Machine-learning estimates, not calculations

Compound; Functional; Work of separation [J/m2]
Mo₂C (101)/NbAs (101); ML-predicted r2SCAN+rVV10; 3.92
TaAs (001)/PtSi (100); ML-predicted r2SCAN+rVV10; 2.64
NdScO₃ (001)/ZnSe (110); ML-predicted r2SCAN+rVV10; 1.19
TiGe₂ (010)/Cu (100); ML-predicted r2SCAN+rVV10; 2.5